Q: What does ML-r2SCAN with HSE06 band edges give for the ErBi/AlN(10-10) contact (remark: this method failed a lab check; 4f levels left out)?
A: The electron barrier is 2.34 eV.

Task: estimate the ML-r2SCAN+rVV10 result for BiY<sub>6</sub>Si<sub>2</sub> (Immm, #71).
Answer: shear modulus 40.5 GPa

Q: What does ML-r2SCAN with HSE06 band edges give for the Sc<sub>5</sub>Si<sub>3</sub>/ZnO(10-10) contact (remark: this method failed a lab check)?
A: The electron barrier is -0.25 eV.

Q: What does ML-DFT (r2SCAN) give for the (0001) Ag<sub>5</sub>Sr surface (P-62m, #189)?
A: The surface energy is 0.79 J/m2.

Q: What does ML-DFT (r2SCAN) give for Ni<sub>69</sub>P<sub>31</sub> glass (remark: a learned potential made the glass)?
A: The density is 7.44 g/cm³.

Task: estimate the ML-DFT (r2SCAN) result for Ti<sub>4</sub>KN<sub>5</sub> (R-3m, #166).
Answer: estimated band gap 0.00 eV

Task: estimate the ML-r2SCAN+U, with HSE06's ε∞ result for Fe<sub>6</sub>Ti<sub>5</sub>SrO<sub>17</sub> (C2, #5).
Answer: static dielectric constant 28.2

Q: What does ML-DFT (r2SCAN) give for NiPdY<sub>2</sub>Sb<sub>2</sub> (P-6m2, #187)?
A: The resistivity at 300 K is 40.1 μΩ cm.

Q: What does ML-DFT (r2SCAN) give for Li<sub>4</sub>SO<sub>5</sub> (P-1, #2)?
A: The static dielectric constant is 6.9.

Task: estimate the ML-r2SCAN+rVV10 with HSE06 band edges result for single-layer α-In<sub>2</sub>Se<sub>3</sub> (tetrahedral In down) contacted by RuO<sub>2</sub>(110) (remark: this method failed a lab check).
Answer: electron barrier 0.96 eV

Task: estimate the ML-DFT (r2SCAN) result for Ni<sub>41</sub>Co<sub>41</sub>Ir<sub>18</sub> glass (remark: a learned potential made the glass).
Answer: density 11.72 g/cm³

Q: What does an ML model of a dielectric-dependent hybrid with spin–orbit coupling give for the β-Al<sub>0.5</sub>In<sub>0.25</sub>Ga<sub>1.25</sub>O<sub>3</sub>–β-(Al<sub>0.75</sub>In<sub>0.25</sub>)<sub>2</sub>O<sub>3</sub> heterointerface grown on β-Al<sub>0.5</sub>Ga<sub>1.5</sub>O<sub>3</sub>(−201) (remark: this method failed a lab check)?
A: The hole barrier from the first layer into the second is 0.20 eV.

Q: What does ML-HSE06 with spin–orbit coupling give for the SiGe (Ge fraction 0.40625)–In<sub>0.9375</sub>Ga<sub>0.0625</sub>As<sub>0.625</sub>P<sub>0.375</sub> heterointerface grown on Ge(110) (remark: this method failed a lab check)?
A: The hole barrier from the first layer into the second is -0.03 eV.

Q: What does ML-hybrid DFT (HSE06) give for an oxygen interstitial in rhombohedral LiCoO2 (R-3m, No. 166) (remark: further charges may be stable)?
A: The transition level above valence band (+1/0) is 0.83 eV.

Q: What does ML-r2SCAN+rVV10, from the Fermi surface give for Mg<sub>8</sub>Sr<sub>3</sub>Ba<sub>9</sub> (Cm, #8)?
A: The mean plasma frequency is 1.50 eV.

Q: What does ML-r2SCAN+rVV10 give for SrCaTeSe (Pmmn)?
A: The formation energy is -2.17 eV/atom.

Task: estimate the ML-DFT (r2SCAN) result for the (013) surface of ReRh2 (Immm).
Answer: work function 4.99 eV

Task: estimate the ML-r2SCAN+rVV10 with HSE06 band edges result for single-layer ZrS<sub>3</sub> contacted by Pb(100) (remark: this method failed a lab check).
Answer: electron barrier 0.08 eV

Task: estimate the ML-DFT (r2SCAN) result for an isolated Si solute atom in Rh (Fm-3m, #225).
Answer: heat of solution from its element -1.57 eV

Q: What does ML-r2SCAN with HSE06 band edges give for Rh on Hg's site in HgRh2S4 (Fd-3m) (in the growth that favours it most) (remark: further charges may be stable)?
A: The formation energy with Fermi level in mid gap is 0.92 eV.

Q: What does ML-DFT (r2SCAN) give for InKS<sub>2</sub> (I-42d, #122)?
A: The electronic permittivity by r2SCAN is 4.21.

Q: What does ML-r2SCAN with hybrid band edges give for amorphous SiZnO<sub>3</sub>/4H-SiC (remark: a learned potential made the glass; this method failed a lab check)?
A: The electron barrier is 0.48 eV.

Q: What does ML-r2SCAN+rVV10 give for C<sub>11</sub>H<sub>10</sub>O<sub>2</sub> (P2<sub>1</sub>, #4)?
A: The hole mass is 7.7 m_e.

Q: What does ML-DFT (r2SCAN) give for the (11-20) surface of SiGeTe2S (P-31m)?
A: The work function is 4.92 eV.

Task: estimate the ML-r2SCAN+rVV10 result for amorphous MgO/B<sub>2</sub>O<sub>3</sub>-doped SiO<sub>2</sub> (8.6 mol% MgO and 8.1 mol% B<sub>2</sub>O<sub>3</sub>) (remark: a learned potential made the glass).
Answer: Young's modulus 61 GPa

Task: estimate the ML-r2SCAN+rVV10 result for single-layer GaS contacted by IrTe<sub>2</sub>.
Answer: unrelaxed work of separation 0.24 J/m²

Q: What does ML-DFT (r2SCAN) give for garnet-type Y<sub>3</sub>Li<sub>3</sub>Te<sub>2</sub>O<sub>12</sub>?
A: The shear modulus is 76 GPa.

Q: What does ML-r2SCAN+rVV10 give for In<sub>5</sub>Ca<sub>8</sub>S (I-4, #82)?
A: The plasma frequency is 1.96 eV.

Q: What does ML-r2SCAN+rVV10 give for the tetragonal IrO<sub>2</sub>(110)/W(110) (Im-3m) interface, fit 3 (remark: this method failed a lab check)?
A: The work of separation is 4.34 J/m².

Task: estimate the ML-DFT (r2SCAN) result for the ZrPt<sub>3</sub>/AlN(0001) contact.
Answer: interface energy 1.95 J/m²

Task: estimate the ML-r2SCAN+rVV10 with HSE06 band edges result for a hexagonal HfB<sub>2</sub>(10-11)/tetragonal Ba<sub>2</sub>TiSi<sub>2</sub>O<sub>8</sub>(110) Schottky contact (remark: this method failed a lab check).
Answer: electron barrier 1.61 eV

Task: estimate the ML-r2SCAN with HSE06's shift result for amorphous S<sub>62</sub>Te<sub>23</sub>Ga<sub>11</sub>Sb<sub>4</sub> (remark: a learned potential made the glass; this method failed a lab check).
Answer: estimated Tauc gap 0.98 eV